Within ML-r2SCAN+rVV10 with HSE06 band edges, CaO(001) with a Be(0001) overlayer is found to have an n-type Schottky barrier height of 3.7 eV.
Within ML-r2SCAN+rVV10 with HSE06 band edges, BeO(112̄0) with an Al₃Sc(111) overlayer is found to have an n-type Schottky barrier height of 4.6 eV.
diamond-type C(111) with an Al(001) overlayer was studied in ML-r2SCAN+rVV10 with HSE06 band edges, where its n-type Schottky barrier height equals 4.0 eV.
Si₂N₂O(010) with an Os(0001) overlayer was studied in ML-r2SCAN+rVV10 with HSE06 band edges, where its n-type Schottky barrier height equals 4.3 eV.
Within ML-r2SCAN+rVV10 with HSE06 band edges, Mg₂SiO₄(100) with a Ni(001) overlayer is found to have an n-type Schottky barrier height of 3.3 eV.
MgWO₄(1̄11) with an Os(0001) overlayer was studied in ML-r2SCAN+rVV10 with HSE06 band edges, where its n-type Schottky barrier height equals 1.1 eV.
Within ML-r2SCAN+rVV10 with HSE06 band edges, TiO2-terminated BaTiO₃(001) with a CuZn(110) overlayer is found to have an n-type Schottky barrier height of 0.0 eV.
Y₂O₃(110) with an Os(0001) overlayer was studied in ML-r2SCAN+rVV10 with HSE06 band edges, where its n-type Schottky barrier height equals 2.5 eV.
Within ML-r2SCAN+rVV10 with HSE06 band edges, Os(0001) on Al-ended LiAlO2(101) (γ-LiAlO2 structure) is found to have an n-type Schottky barrier height of 3.4 eV.
Within ML-r2SCAN+rVV10 with HSE06 band edges, SrSnO₃(001) with a Pb(111) overlayer is found to have an n-type Schottky barrier height of 0.2 eV.
MgTiO₃(101̄4) with an AgMg(110) overlayer was studied in ML-r2SCAN+rVV10 with HSE06 band edges, where its n-type Schottky barrier height equals 0.8 eV.
Within ML-r2SCAN+rVV10 with HSE06 band edges, Pd(001) on Li2O(111) (antifluorite structure) is found to have an n-type Schottky barrier height of 4.7 eV.
Within ML-r2SCAN+rVV10 with HSE06 band edges, LiF(110) with a W(110) overlayer is found to have an n-type Schottky barrier height of 5.5 eV.
Sr-terminated SrZrO₃(101) with a RuAl(110) overlayer was studied in ML-r2SCAN+rVV10 with HSE06 band edges, where its n-type Schottky barrier height equals 1.7 eV.
Bi(0001) on ZnF2(100) (rutile structure) was studied in ML-r2SCAN+rVV10 with HSE06 band edges, where its n-type Schottky barrier height equals 0.5 eV.
Within ML-r2SCAN+rVV10 with HSE06 band edges, YOF(0001) with a Ni(111) overlayer is found to have an n-type Schottky barrier height of 3.1 eV.
Y₂SiO₅(001) with a Ti(0001) overlayer was studied in ML-r2SCAN+rVV10 with HSE06 band edges, where its n-type Schottky barrier height equals 2.1 eV.
Ba(110) on YF3(010) (β-YF3 structure) was studied in ML-r2SCAN+rVV10 with HSE06 band edges, where its n-type Schottky barrier height equals 2.0 eV.
Mg-terminated KMgF₃(001) with a W(110) overlayer was studied in ML-r2SCAN+rVV10 with HSE06 band edges, where its n-type Schottky barrier height equals 4.3 eV.
Na₂O(111) with a Ti(0001) overlayer was studied in ML-r2SCAN+rVV10 with HSE06 band edges, where its n-type Schottky barrier height equals 2.1 eV.
Within ML-r2SCAN+rVV10 with HSE06 band edges, La₂SiO₅(100) with an In(101) overlayer is found to have an n-type Schottky barrier height of 2.2 eV.
Within ML-r2SCAN+rVV10 with HSE06 band edges, tetragonal zirconia-type ZrO₂(101) with a La(001) overlayer is found to have an n-type Schottky barrier height of 0.9 eV.
Within ML-r2SCAN+rVV10 with HSE06 band edges, CaO(110) with a CoAl(110) overlayer is found to have an n-type Schottky barrier height of 2.0 eV.
Within ML-r2SCAN+rVV10 with HSE06 band edges, ZnGa₂O₄(001) with a Ni(111) overlayer is found to have an n-type Schottky barrier height of 1.2 eV.
Within ML-r2SCAN+rVV10 with HSE06 band edges, AlN(112̄0) with a Fe(110) overlayer is found to have an n-type Schottky barrier height of 2.8 eV.
tetragonal zirconia-type ZrO₂(001) with a Cu(111) overlayer was studied in ML-r2SCAN+rVV10 with HSE06 band edges, where its n-type Schottky barrier height equals 1.2 eV.
Within ML-r2SCAN+rVV10 with HSE06 band edges, KCl(110) with a Sb(0001) overlayer is found to have an n-type Schottky barrier height of 3.5 eV.
YAlO₃(100) with a Zr(0001) overlayer was studied in ML-r2SCAN+rVV10 with HSE06 band edges, where its n-type Schottky barrier height equals 2.5 eV.
Ta(110) on PbF2(111) (fluorite structure) was studied in ML-r2SCAN+rVV10 with HSE06 band edges, where its n-type Schottky barrier height equals 2.3 eV.
YOF(0001) with a Ba(110) overlayer was studied in ML-r2SCAN+rVV10 with HSE06 band edges, where its n-type Schottky barrier height equals 1.0 eV.
ThO₂(111) with a Pd(111) overlayer was studied in ML-r2SCAN+rVV10 with HSE06 band edges, where its n-type Schottky barrier height equals 3.1 eV.
Within ML-r2SCAN+rVV10 with HSE06 band edges, Zn(0001) on ThO2(111) (fluorite structure) is found to have an n-type Schottky barrier height of 2.4 eV.